A fitted model's guesses for materials that may not exist (not first-principles results)

* SbXe2F9 (Cc, monoclinic): ML-r2SCAN+rVV10 (remark: without LO-TO splitting) highest optical phonon frequency at Γ 678 cm^-1
* NaLi9C2O8 (P63/mmc): ML-DFT (r2SCAN) (remark: without LO-TO splitting) highest optical phonon frequency at Γ 1567 cm^-1
* Rb3BTe3 (C2/c, monoclinic): ML-DFT (r2SCAN) (remark: without LO-TO splitting) highest optical phonon frequency at Γ 642 cm^-1
* ZnMgF5·2H2O (Imma, orthorhombic): ML-r2SCAN+U (remark: without LO-TO splitting) highest optical phonon frequency at Γ 3775 cm^-1
* InGa3P4 (P-43m): ML-r2SCAN+rVV10 (remark: without LO-TO splitting) highest optical phonon frequency at Γ 371 cm^-1
* TbYSeO2 (P-1, triclinic): ML-DFT (r2SCAN) (remark: without LO-TO splitting) highest optical phonon frequency at Γ 560 cm^-1
* MoAs2Te2 (P3m1): ML-DFT (r2SCAN) (remark: without LO-TO splitting) highest optical phonon frequency at Γ 310 cm^-1
* NaLi2Tl3Se6 (P-1, triclinic): ML-r2SCANh (remark: without LO-TO splitting) highest optical phonon frequency at Γ 309 cm^-1
* AgZnSbS3 (C2/c, monoclinic): ML-DFT (r2SCAN) (remark: without LO-TO splitting) highest optical phonon frequency at Γ 354 cm^-1
* V12ZnAl3 (Pmmm, orthorhombic): ML-DFT (r2SCAN) (remark: without LO-TO splitting) highest optical phonon frequency at Γ 358 cm^-1
* ScMoSbO6 (Pc): ML-DFT (r2SCAN) (remark: without LO-TO splitting) highest optical phonon frequency at Γ 788 cm^-1
* Cs3Nb2Br9 (P63/mmc, hexagonal): ML-r2SCAN+rVV10 (remark: without LO-TO splitting) highest optical phonon frequency at Γ 270 cm^-1
* Cs3Pb2PaO6 (P-3m1): ML-DFT (r2SCAN) (remark: without LO-TO splitting) highest optical phonon frequency at Γ 672 cm^-1
* ordered Cs0.5Rb0.5Te (Pmc21, orthorhombic): ML-r2SCAN+rVV10 (remark: without LO-TO splitting) highest optical phonon frequency at Γ 165 cm^-1
* ordered Hf0.75Ti0.25SiSe4 (P-1, triclinic): ML-r2SCAN+rVV10 (remark: without LO-TO splitting) highest optical phonon frequency at Γ 494 cm^-1
* BeNiCoF6 (P-31c): ML-r2SCAN+U (remark: without LO-TO splitting) highest optical phonon frequency at Γ 716 cm^-1